Surrogate-model predictions

formula, symmetry, case, functional, remark, E(+7/+5) − E_VBM [eV]
monoclinic HfO2, P21/c, single F atom replacing O next to the Si-on-O substitution, ML-estimated HSE06, shallow levels aren't counted, 1.79